Learned estimates of DFT results for possibly hypothetical materials (not first-principles results).

When amorphous Ga$_{37}$Ge$_{30}$In$_{33}$ is calculated with ML-r²SCAN+rVV10 (remark: a learned potential made the glass), the ρ is 6.13 g/cm^3. We ran ML-r2SCAN meta-GGA on monoclinic Al3 Ca2 La2 Mg3 Sn2 [P2$_1$/m] and found that its modulus of rigidity is 34.2 GPa. When the β-Ga$_2$O$_3$/β-(Al$_{0.75}$In$_{0.25}$)$_2$O$_3$ heterojunction, coherently strained to (001)-oriented β-In$_{0.25}$Ga$_{1.75}$O$_3$ is calculated with an ML model of a dielectric-dependent hybrid with spin–orbit coupling (remark: this method failed a lab check), the E$_c$(β-Al$_{1.5}$In$_{0.5}$O$_3$) - E$_c$(β-Ga$_2$O$_3$) is 0.85 eV. When Nb$_2$AlC in contact with β-Ga$_2$O$_3$ (001) is calculated with ML-r²SCAN with HSE06 band edges (remark: this method failed a lab check), the E$_c$ − E$_F$ at the interface is -0.02 eV. We ran ML-r2SCAN meta-GGA on cubic As3 Ga3 O13 Zn4 [I$\bar{4}$3m] and found that its hole eff. mass is 8.6 m0. We ran ML-r2SCAN meta-GGA on tetragonal Ba1 Na3 O10 V3 [P4/mmm] and found that its bulk modulus B is 52 GPa. When orthorhombic Ag3 Cs5 Ga2 S6 Te1 [Imm2] is calculated with ML-r²SCAN+rVV10, the modulus of rigidity is 9.6 GPa. When an As atom occupying a S lattice site ($\mathrm{As_{S}}$) in orthorhombic B1 P1 S4 [I222] is calculated with ML-HSE06 hybrid DFT (remark: further charges may be stable), the (0/-1) level relative to the valence band maximum is 2.19 eV. We ran ML-r2SCAN meta-GGA on NaHoGeO4 [Pnma] and found that its conduction-band effective mass is 0.45 m0. We ran ML-r2SCAN meta-GGA on monoclinic N6 Ti2 Zn3 Zr1 [C2/m] and found that its predicted E$_{gap}$ is 1.20 eV. We ran ML-r2SCAN meta-GGA on crystalline Hf3Al on amorphous Al2O3 with 7 O/nm² between them (remark: a learned potential made the glass) and found that its unrelaxed work of separation is 2.47 J/m^2. When Be7AsO7N [P3m1] is calculated with ML-r2SCAN meta-GGA, the modulus of rigidity is 135 GPa. We ran ML-r2SCAN meta-GGA on a dilute Pt impurity in hexagonal Sc [P6/mmm] and found that its solution energy relative to the elemental solute is -2.21 eV. We ran ML-r²SCAN+rVV10 on TiGa$_3$ (001) on top of CsS (101) (remark: this method failed a lab check) and found that its work of interfacial separation is 0.79 J/m^2. When amorphous Hf$_{0.74}$Y$_{0.18}$P$_{0.08}$O$_{1.95}$ is calculated with ML-r²SCAN+rVV10 (remark: a learned potential made the glass), the E is 133 GPa. When a Mg atom occupying an In lattice site ($\mathrm{Mg_{In}}$) in orthorhombic In1 O4 P1 [Cmcm] is calculated with ML-HSE06 hybrid DFT (remark: further charges may be stable), the (0/-1) level relative to the valence band maximum is 0.66 eV. We ran ML-r²SCAN+U on monoclinic B2 Cu1 O6 Ti1 [P2$_1$/c] and found that its predicted E$_{gap}$ is 2.02 eV. We ran ML-r²SCAN+rVV10 with HSE06 band edges on the Hf-terminated SrHfO$_3$ (101)/Re (0001) interface and found that its E$_c$ − E$_F$ at the interface is 2.55 eV. When amorphous Ta56Mo44 oxide is calculated with ML-r²SCAN with HSE06's shift (remark: a learned potential made the glass; this method failed a lab check), the predicted band gap energy by the Tauc method is 4.07 eV. When H in an interstitial position ($\mathrm{H_{i}}$) in orthorhombic ordered NaTa$_{0.5}$Nb$_{0.5}$O$_2$ [Pmma] is calculated with an ML model of the study of a defect (r²SCAN+rVV10, against HSE06's band edges) (remark: further charges may be stable), the defect formation energy E$_f$ (E$_F$ at midgap, most favorable chemical potentials) is 2.69 eV. We ran ML-r2SCAN meta-GGA on a neutral N vacancy defect ($\mathrm{Vac_{N}}$) in cubic Ga1 Mn2 Mo3 N1 [Fd$\bar{3}$m] (N-rich) and found that its E$_f$ is 2.11 eV. When monoclinic As1 Ni1 S3 [C2/m] is calculated with ML-r²SCAN+rVV10, the modulus of rigidity is 24.5 GPa. When NaTi6GaSe29 [I4/mcm] is calculated with ML-r²SCAN+rVV10, the hole eff. mass is 2.15 m0. We ran ML-r²SCAN+rVV10 on MoP2Se2 [P3m1] and found that its modulus of rigidity is 28.7 GPa.